formula	symmetry	functional	result
I-4 Cu2ZnSnS4(100)/C2/c CaGa4O7(110) interface	-	ML-r²SCAN+rVV10 with HSE06 band edges	conduction offset (film less substrate) -0.75 eV
Mg7Cr4Sb6O26	P-1	ML-r²SCAN+U	Curie Weiss temperature -27 K